Estimates for ideal, clean interfaces

[estimated r²SCAN+rVV10] Fd3̄m PrMg₂(111) on top of P6/mmm YSi₂(101̄1): ideal work of separation = 2.03 J m⁻²
[estimated r²SCAN+rVV10] P6₃/mmc AuSn(101̄0) on top of Fm3̄m YH₂(111): ideal work of separation = 1.34 J m⁻²
[estimated r²SCAN+rVV10] R-3c InF3(01-12) on Cmce BaSiN2(010): ideal work of separation = 0.77 J m⁻²
[estimated r²SCAN+rVV10] Fm-3m CoSi2(110) on Fm-3m NaCl(100) (remark: this method failed a lab check: work of separation): ideal work of separation = 0.33 J m⁻²
[estimated r²SCAN+rVV10] Fm-3m InTe(100) on Pm-3m Sr3BiN(110) (remark: this method failed a lab check: work of separation): ideal work of separation = 0.82 J m⁻²
[estimated r²SCAN+rVV10] Fm3̄m NaI(100) on top of P4/nmm NaMgAs(001): ideal work of separation = 0.41 J m⁻²
[estimated r²SCAN+rVV10] Pnma CoB(210) on top of Pm3̄m ErMg(110): ideal work of separation = 3.55 J m⁻²
[estimated r²SCAN+rVV10] Cmcm VB(001) on top of P6/mmm YGa₂(101̄1): ideal work of separation = 3.52 J m⁻²
[estimated r²SCAN+rVV10] Im-3m W(110) on R-3m KErTe2(10-14) (remark: this method failed a lab check: work of separation): ideal work of separation = 1.51 J m⁻²
[estimated r²SCAN+rVV10] C2/m CuAl(101̄) on top of Im3̄m Ta(111): ideal work of separation = 4.32 J m⁻²
[estimated r²SCAN+rVV10] P6₃/mmc Mo₂GaC(0001) on top of P6/mmm LaZn₅(101̄0): ideal work of separation = 3.69 J m⁻²
[estimated r²SCAN+rVV10] Fm3̄m Pt(100) on top of P6₃mc Ru₇B₃(101̄0): ideal work of separation = 4.42 J m⁻²
[estimated r²SCAN+rVV10] Ni(001) in contact with ZrSi(111) (remark: this method has passed no lab check, and failed one on pairs that react): ideal work of separation = 4.13 J m⁻²
[estimated r²SCAN+rVV10] Pm3̄m Mg₃NF₃(100) on top of Pm3̄m UO₃(100): ideal work of separation = 0.74 J m⁻²
[estimated r²SCAN+rVV10] Pm-3m Sc3InN(110) on P63/mmc Ti2AlN(0001): ideal work of separation = 2.32 J m⁻²
[estimated r²SCAN+rVV10] P63mc MoN(11-20) on R-3m YOF(0001) (remark: this method failed a lab check: work of separation): ideal work of separation = 0.72 J m⁻²
[estimated r²SCAN+rVV10] Fm3̄m ThO₂(111) on top of Pmc2₁ AlInN₂(110) [wurtzite (10-10)]: ideal work of separation = 1.34 J m⁻²
[estimated r²SCAN+rVV10] P4₂/mnm MoO₂(100) on top of P2₁/c Bi₂O₃(010) (remark: this method failed a lab check: work of separation): ideal work of separation = 0.43 J m⁻²
[estimated r²SCAN+rVV10] C2 Ni₅Ge₃(110) on top of F4̄3m BP(111)A (remark: this method failed a lab check: work of separation): ideal work of separation = 3.43 J m⁻²
[estimated r²SCAN+rVV10] Cmce Ga(001) on top of Fm3̄m Pd(100): ideal work of separation = 4.14 J m⁻²
[estimated r²SCAN+rVV10] P6₃mc MoN(101̄0) on top of Pm3̄m ZrRh₃(100): ideal work of separation = 4.46 J m⁻²
[estimated r²SCAN+rVV10] P6₃/mmc Nb₂AlC(0001) on top of I4/mmm NbPd₃(112): ideal work of separation = 4.59 J m⁻²
[estimated r²SCAN+rVV10] P6̄m2 TaN(101̄1) on top of I4̄2d CuBSe₂(101) (remark: this method failed a lab check: work of separation): ideal work of separation = 2.35 J m⁻²
[estimated r²SCAN+rVV10] Pm-3m FeNi3(100) on Pbam Y4C5(110): ideal work of separation = 3.33 J m⁻²